{"compound": "Hg3ZnS4", "space_group": "P-43m", "system": "interstitial H (H_i), in the growth environment that most promotes this defect", "method": "ML-r²SCAN with HSE06 band edges", "remark": "further charges may be stable", "formation energy with Fermi level in mid gap [eV]": 0.61}
{"compound": "CuGa3As2Se2", "space_group": "P-4m2", "system": "N replacing Se (N_Se), in the growth environment that most promotes this defect", "method": "ML-r²SCAN with HSE06 band edges", "remark": "further charges may be stable", "formation energy with Fermi level in mid gap [eV]": 2.32}
{"compound": "BaSr2O3", "space_group": "Immm", "system": "La replacing Sr (La_Sr), in the growth environment that most promotes this defect", "method": "ML-r²SCAN with HSE06 band edges", "remark": "further charges may be stable", "formation energy with Fermi level in mid gap [eV]": -1.54}
{"compound": "Bi4Se3S3", "space_group": "Pmc21", "system": "Mg replacing Bi (Mg_Bi), in the growth environment that most promotes this defect", "method": "ML-r²SCAN+rVV10 with HSE06 band edges", "remark": "further charges may be stable", "formation energy with Fermi level in mid gap [eV]": 0.77}
{"compound": "SrO", "space_group": "Fm-3m", "system": "Ag on O's site, in the growth that favours it most", "method": "ML-r²SCAN with HSE06 band edges", "remark": "further charges may be stable", "formation energy with Fermi level in mid gap [eV]": 3.64}
{"compound": "Mo2SeS3", "space_group": "P3m1", "system": "Pt on Mo's site", "method": "an ML model of the study of a defect (r²SCAN+rVV10, against HSE06's band edges)", "remark": "further charges may be stable", "defect's formation energy in mid-gap, under the growth that favours it [eV]": 3.48}
{"compound": "K2Zn(H2P2O7)2·2H2O", "space_group": "P-1", "system": "Li on Zn's site, in the growth that favours it most", "method": "ML-r²SCAN with HSE06 band edges", "remark": "further charges may be stable", "formation energy with Fermi level in mid gap [eV]": -0.14}
{"compound": "Y3AcO6", "space_group": "Cmc21", "system": "antisite Ac on the Y sublattice (Ac_Y), in the growth environment that most promotes this defect", "method": "ML-r²SCAN with HSE06 band edges", "remark": "further charges may be stable", "formation energy with Fermi level in mid gap [eV]": 0.39}
{"compound": "Be5PoTe4", "space_group": "I-4", "system": "Te vacancy (V_Te), in the growth environment that most promotes this defect", "method": "ML-r²SCAN with HSE06 band edges", "remark": "further charges may be stable", "formation energy with Fermi level in mid gap [eV]": 3.62}
{"compound": "strontium dialuminate", "space_group": "C2/c", "system": "Sn replacing Al (Sn_Al), in the growth environment that most promotes this defect", "method": "ML-r²SCAN with HSE06 band edges", "remark": "further charges may be stable", "formation energy with Fermi level in mid gap [eV]": 0.91}
{"compound": "Tl4SnSe4", "space_group": "P21/c", "system": "Se vacancy (V_Se), in the growth environment that most promotes this defect", "method": "ML-r²SCAN+rVV10 with HSE06 band edges", "remark": "further charges may be stable", "formation energy with Fermi level in mid gap [eV]": 0.82}
{"compound": "ZnAl4As4S", "space_group": "R3m", "system": "antisite Al on the Zn sublattice (Al_Zn), in the growth environment that most promotes this defect", "method": "ML-r²SCAN+rVV10 with HSE06 band edges", "remark": "further charges may be stable", "formation energy with Fermi level in mid gap [eV]": 0.18}
{"compound": "Cu2Al2Te3Se", "space_group": "Pmn21", "system": "interstitial H (H_i)", "method": "an ML model of the study of a defect (r²SCAN+rVV10, against HSE06's band edges)", "remark": "further charges may be stable", "defect's formation energy in mid-gap, under the growth that favours it [eV]": 1.18}
{"compound": "Ba7Bi4O", "space_group": "C2/m", "system": "Ga replacing Bi (Ga_Bi), in the growth environment that most promotes this defect", "method": "ML-r²SCAN with HSE06 band edges", "remark": "further charges may be stable", "formation energy with Fermi level in mid gap [eV]": 1.17}
{"compound": "Mg2Cd5Zn2S9", "space_group": "C2", "system": "Al replacing Zn (Al_Zn)", "method": "an ML model of the study of a defect (r²SCAN+rVV10, against HSE06's band edges)", "remark": "further charges may be stable", "defect's formation energy in mid-gap, under the growth that favours it [eV]": -0.68}
{"compound": "lanthanum gallium garnet", "space_group": "Ia-3d", "system": "interstitial S (S_i)", "method": "an ML model of the study of a defect (r²SCAN, against HSE06's band edges)", "remark": "further charges may be stable", "defect's formation energy in mid-gap, under the growth that favours it [eV]": 4.42}
{"compound": "SrTiN2", "space_group": "P4/nmm", "system": "antisite Ti on the Sr sublattice (Ti_Sr), in the growth environment that most promotes this defect", "method": "ML-r²SCAN with HSE06 band edges", "remark": "further charges may be stable", "formation energy with Fermi level in mid gap [eV]": 1.25}
{"compound": "BiSb7Se12", "space_group": "C2/m", "system": "Bi on Sb's site, in the growth that favours it most", "method": "ML-r²SCAN+rVV10 with HSE06 band edges", "remark": "further charges may be stable", "formation energy with Fermi level in mid gap [eV]": -0.06}
{"compound": "Mg2InAsN4", "space_group": "Pmn21", "system": "N vacancy (V_N), in the growth environment that most promotes this defect", "method": "ML-r²SCAN with HSE06 band edges", "remark": "further charges may be stable", "formation energy with Fermi level in mid gap [eV]": 1.35}
{"compound": "HgBa3S4", "space_group": "P-43m", "system": "F replacing S (F_S)", "method": "an ML model of the study of a defect (r²SCAN+rVV10, against HSE06's band edges, with one trapped carrier's self-interaction removed)", "remark": "further charges may be stable", "defect's formation energy in mid-gap, under the growth that favours it [eV]": 0.85}
{"compound": "Ag2HgGeTe3S", "space_group": "Cm", "system": "S vacancy (V_S), in the growth environment that most promotes this defect", "method": "ML-r²SCAN+rVV10 with HSE06 band edges", "remark": "further charges may be stable", "formation energy with Fermi level in mid gap [eV]": 1.07}
{"compound": "Ca2Al2O5", "space_group": "Fmmm", "system": "F on O's site, in the growth that favours it most", "method": "ML-r²SCAN with HSE06 band edges", "remark": "further charges may be stable", "formation energy with Fermi level in mid gap [eV]": -0.23}
{"compound": "Ag2HgSiSe3S", "space_group": "Cm", "system": "interstitial Na (Na_i)", "method": "an ML model of the study of a defect (r²SCAN+rVV10, against HSE06's band edges)", "remark": "further charges may be stable", "defect's formation energy in mid-gap, under the growth that favours it [eV]": 0.79}
{"compound": "PbZn16Si7O40", "space_group": "Cm", "system": "antisite Zn on the Pb sublattice (Zn_Pb), in the growth environment that most promotes this defect", "method": "ML-r²SCAN with HSE06 band edges", "remark": "further charges may be stable", "formation energy with Fermi level in mid gap [eV]": 1.41}
{"compound": "Bi3SbTe6", "space_group": "R-3m", "system": "I replacing Te (I_Te), in the growth environment that most promotes this defect", "method": "ML-r²SCAN+rVV10 with HSE06 band edges", "remark": "further charges may be stable", "formation energy with Fermi level in mid gap [eV]": 0.66}
{"compound": "calcium gallate", "space_group": "P21/m", "system": "Ca vacancy (V_Ca), in the growth environment that most promotes this defect", "method": "ML-r²SCAN with HSE06 band edges", "remark": "further charges may be stable", "formation energy with Fermi level in mid gap [eV]": 1.50}
{"compound": "YCu2ScTeSe3", "space_group": "Pm", "system": "interstitial Pd (Pd_i)", "method": "an ML model of the study of a defect (r²SCAN, against HSE06's band edges)", "remark": "further charges may be stable", "defect's formation energy in mid-gap, under the growth that favours it [eV]": 1.07}
{"compound": "KAuPuS3", "space_group": "Cmcm", "system": "antisite Pu on the Au sublattice (Pu_Au), in the growth environment that most promotes this defect", "method": "ML-r²SCAN+rVV10 with HSE06 band edges", "remark": "further charges may be stable", "formation energy with Fermi level in mid gap [eV]": 1.51}
{"compound": "CuPdO2", "space_group": "I4122", "system": "native O interstitial (O_i)", "method": "an ML model of the study of a defect (r²SCAN, against HSE06's band edges)", "remark": "further charges may be stable", "defect's formation energy in mid-gap, under the growth that favours it [eV]": 2.13}
{"compound": "LaCa2NbN4", "space_group": "Pmn21", "system": "N vacancy (V_N), in the growth environment that most promotes this defect", "method": "ML-r²SCAN with HSE06 band edges", "remark": "further charges may be stable", "formation energy with Fermi level in mid gap [eV]": 0.61}
{"compound": "SiB3", "space_group": "Imma", "system": "As on Si's site, in the growth that favours it most", "method": "ML-r²SCAN with HSE06 band edges", "remark": "further charges may be stable", "formation energy with Fermi level in mid gap [eV]": 0.65}
{"compound": "arsenic trioxide", "space_group": "P21", "system": "interstitial B (B_i)", "method": "an ML model of the study of a defect (r²SCAN+rVV10, against HSE06's band edges)", "remark": "further charges may be stable", "defect's formation energy in mid-gap, under the growth that favours it [eV]": 3.81}